Estimates, from a fitted model

Columns: ML-estimated low-frequency dielectric constant; ML-estimated enthalpy of formation [eV/atom]; ML-estimated high-frequency dielectric constant; ML-estimated bulk modulus [gigapascals]
Ba4SmB3S10: 12 -1.69 4.7 38
KNi$_4$F$_9$: 5.1 -2.38 2.2 80
BaHf$_{0.2}$Ti$_{0.8}$Se$_3$: 40 -1.72 10 52
DyFeS$_3$: 20 -1.45 10 80
ZnFeRhO$_4$ (Fd-3m): 13 -1.50 5.5 180
K$_3$GdSi$_3$H$_2$O$_{10}$: 7.1 -2.76 2.6 55
Ce2ErCrTeO5: 19 -3.22 5.5 110
ErCoS$_3$ (Pnma): 18 -1.39 11 90